Surrogate-model predictions

compound, space group, system, method, remark, result
alpha-quartz SiO2, P3221, interstitial Cu next to interstitial O, estimated HSE06, -, binding energy (positive if they attract) (Cu_i(+1) + O_i(-2) → Cu_i–O_i(-1)) 3.06 eV
h-BN, "P6₃/mmc, #194", S incorporated on the N sublattice neighboring Ti incorporated on the B sublattice, surrogate HSE06, -, binding energy (positive if they attract) (between neutral defects) 2.48 eV
bixbyite In₂O₃, "Ia3̄, #206", Be incorporated on the In sublattice neighboring F incorporated on the O sublattice, estimated HSE06, -, binding energy (positive if they attract) (Be_In(0) + F_O(+1) → Be_In–F_O(+1)) 0.5 eV
2H-WS₂, -, Cl incorporated on the S sublattice neighboring Mg incorporated on the W sublattice, surrogate HSE06, -, binding energy (positive if they attract) (Fermi level at mid-gap) 1.96 eV
4H-SiC, "P6₃mc, #186", Sn incorporated on the C sublattice neighboring vanadium incorporated on the Si sublattice, surrogate HSE06, -, binding energy (positive if they attract) (Sn_C(+1) + vanadium_Si(+1) → Sn_C–vanadium_Si(+2)) 0.97 eV
2H-WSe2, P63/mmc, In on W's site next to interstitial F, ML-estimated HSE06, shallow levels aren't counted, transition level below conduction band (0/-1) 1.36 eV
orthorhombic Hf1 O2, "Pca2₁, #29", Na incorporated on the Hf sublattice neighboring Sn incorporated on the Hf sublattice, ML-estimated HSE06, -, binding energy (positive if they attract) (Fermi level at the host's own trapped hole's level) 0.32 eV
monoclinic Hf1 O4 Zr1, "Pc, #7", "Ta incorporated on the Hf sublattice neighboring Ti incorporated on the Zr sublattice, atomically ordered alloy", surrogate HSE06, -, binding energy (positive if they attract) (Ta_Hf(-3) + Ti_Zr(-1) → Ta_Hf–Ti_Zr(-4)) -0.13 eV
wurtzite AlN, "P6₃mc, #186", Sb incorporated on the Al sublattice neighboring the N self-interstitial, surrogate HSE06, -, binding energy (positive if they attract) (between neutral defects) 2.29 eV
θ-Al₂O₃, "C2/m, #12", "Taᵢ migration, q = +4", ML-r2SCAN, -, migration barrier 1.95 eV
Si2N2O, Cmc21, Mg on Si's site next to Ti on Si's site, surrogate HSE06, shallow levels aren't counted, transition level above valence band (-1/-2) 2.11 eV
baddeleyite (ZrO₂), -, Ag incorporated on the Zr sublattice neighboring Al incorporated on the Zr sublattice, estimated HSE06, shallow levels aren't counted, transition level above valence band (-3/-4) 2.3 eV
diamond cubic Si, Fd-3m, B on Si's site next to Pd on Si's site, ML-predicted HSE06, shallow levels aren't counted, transition level above valence band (+1/0) 0.31 eV
wurtzite GaN, P63mc, interstitial F next to interstitial N, ML-estimated HSE06, -, binding energy (positive if they attract) (between neutral defects) 2.4 eV
beta-Si3N4, P63/m, Sr on Si's site next to interstitial C, ML-HSE06, shallow levels aren't counted, transition level above valence band (0/-1) 2.43 eV
zinc-blende InP, "F4̄3m, #216", "Niᵢ migration, q = +1", estimated HSE06, -, migration barrier 0.6 eV
α-quartz GeO₂, "P3₁21, #152", "Hᵢ migration, q = -1", surrogate r2SCAN, -, migration barrier 0.6 eV
zinc-blende GaSb, F-43m, O on Sb's site next to O on Sb's site, ML-estimated HSE06, -, binding energy (positive if they attract) (between neutral defects) 1.02 eV
zinc-blende GaAs, F-43m, Ca on Ga's site next to Cu on Ga's site, surrogate HSE06, shallow levels aren't counted, transition level above valence band (-2/-3) 0.9 eV
rutile SnO2, P42/mnm, Zr on Sn's site next to a vacancy of Sn, estimated HSE06, -, binding energy (positive if they attract) (Zr_Sn(0) + v_Sn(-4) → Zr_Sn–v_Sn(-4)) 0.97 eV
wurtzite BeO, "P6₃mc, #186", "diffusion of the Zr_Be-V_Be complex, q = -2", ML-predicted r2SCAN, -, migration barrier 2.37 eV
monoclinic Ga₂O₃, -, Fe incorporated on the Ga sublattice neighboring P incorporated on the Ga sublattice, ML-predicted HSE06, -, binding energy (positive if they attract) (Fe_Ga(-1) + P_Ga(+2) → Fe_Ga–P_Ga(+1)) 1.01 eV
B4 ZnO, -, Ag incorporated on the Zn sublattice neighboring Cu incorporated on the Zn sublattice, surrogate HSE06, shallow levels aren't counted, transition level below conduction band (0/-1) 1.32 eV
bixbyite Y₂O₃, -, Li incorporated on the Y sublattice neighboring Zr incorporated on the Y sublattice, estimated HSE06, -, binding energy (positive if they attract) (Li_Y(-2) + Zr_Y(0) → Li_Y–Zr_Y(-2)) 0.29 eV